Machine-learning estimates for real and hypothetical materials (not simulated directly):

When HgAlRhO4 (Pnma) is calculated with ML-HSE06, the estimated band gap is 2.24 eV.
When Tl2FeO4 (C2/m, #12) is calculated with ML-DD-r2SCANH with spin-orbit coupling, the estimated band gap is 0.68 eV.
We ran ML-HSE06 on Cs5InBr6 (C2/m) and found that its estimated band gap is 4.52 eV.
We ran ML-HSE06 on Ca4TeSeS2 (P2/m, #10) and found that its estimated band gap is 2.25 eV.
We ran ML-HSE06 on C12H20Mo14Ni (Cm) and found that its estimated band gap is 0.00 eV.
We ran ML-HSE06 on LaMoN3 (P21/m, #11) and found that its estimated band gap is 2.06 eV.
When C12H17MnN3 (P-1, #2) is calculated with ML-HSE06, the estimated band gap is 3.65 eV.
When Nb2NpO7F (Cmmm, #65) is calculated with ML-HSE06, the estimated band gap is 2.27 eV.
We ran ML-HSE06 on BaBi5PdF12 (P-1) and found that its estimated band gap is 1.26 eV.
We ran ML-HSE06 on K7Nd7Dy2Ge3Pt16 (Cmc21, #36) (remark: 4f levels left out) and found that its estimated band gap is 0.00 eV.
When Sc3GaO6 (R-3, #148) is calculated with ML-HSE06, the estimated band gap is 6.37 eV.
We ran ML-HSE06 on KPrMgCaS4 (P3m1, #156) (remark: 4f levels left out) and found that its estimated band gap is 3.00 eV.